Machine-learning estimates, not calculations

{"compound": "zinc-blende BN", "system": "O on N's site next to Zr on B's site", "method": "ML-estimated HSE06", "remark": "shallow levels aren't counted", "0/-2 level, VBM-referenced [eV]": 5.21}
{"compound": "diamond cubic Si", "space_group": "Fd-3m", "system": "interstitial Ni next to interstitial O", "method": "ML-predicted HSE06", "binding energy with the Fermi level at the conduction band's bottom [eV]": 0.36}
{"compound": "monoclinic HfO2", "system": "Cr interstitial as a nearest neighbour of K substituting for Hf", "method": "estimated HSE06", "complex binding energy, K_Hf(0) + Cr_i(+3) → K_Hf–Cr_i(+3) [eV]": 1.44}
{"compound": "α-Al2O3", "system": "Au atom at an interstitial site in charge state +3", "method": "ML-r2SCAN", "kinetic barrier to long-range diffusion [eV]": 2.83}